Surrogate-model predictions

Task: estimate the ML-HSE06 result for the Lu_Hf-O_i pair in polar orthorhombic HfO2.
Answer: binding energy (positive if they attract) (between neutral defects) 0.74 eV

Task: estimate the ML-predicted HSE06 result for a nearest-neighbor pair of interstitial O and Si substituting for O in m-ZrO2 (remark: shallow levels aren't counted).
Answer: charge transition level (+6/+4) below the conduction band minimum 4.18 eV

Task: estimate the ML-estimated HSE06 result for Be substituting for Si paired with substitutional Sb on the Si sublattice in 4H-SiC [P63mc].
Answer: neutral binding energy 3.4 eV

Q: What does ML-estimated HSE06 give for Sc at a Ga site beside Ba at a Ga site in wurtzite GaN?
A: The binding energy of the complex formed via Ba_Ga(+1) + Sc_Ga(0) → Ba_Ga–Sc_Ga(+1) is 0.18 eV.

Task: estimate the surrogate HSE06 result for the Cu_Ga-N_O complex in monoclinic Ga2O3.
Answer: association energy for Cu_Ga(-1) + N_O(-1) → Cu_Ga–N_O(-2) -0.14 eV

Task: estimate the ML-predicted HSE06 result for Sc on Si's site next to Zr on Si's site in alpha-quartz SiO2 [P3221].
Answer: reaction energy gain for Sc_Si(-1) + Zr_Si(0) → Sc_Si–Zr_Si(-1) -0.18 eV

Task: estimate the ML-predicted HSE06 result for B substituting for Ge with Fe at an interstitial site as its nearest neighbour in SiGe, ordered as zinc blende (the real alloy is random) (remark: shallow levels aren't counted).
Answer: 0/-1 level relative to the VBM 0.92 eV